{"formula": "CaY12SiGe4", "sg": "Cm", "xc": "ML-DFT (r2SCAN)", "D(EF) [per eV per atom]": 0.541}
{"formula": "monoclinic Li4HfCr2F20", "sg": "C2/m, no. 12", "xc": "ML-DFT (r2SCAN)", "effective hole mass along the crystallographic c axis [m0]": 10.4}
{"formula": "monoclinic CuRhTe4", "sg": "P2/m, no. 10", "xc": "ML-r2SCAN+rVV10", "largest principal value of ωp [eV]": 3.85}
{"formula": "orthorhombic Rb3Co(NO3)Cl4", "sg": "Ccce, no. 68", "xc": "ML-r2SCAN+U+rVV10", "predicted smallest direct gap [eV]": 3.42}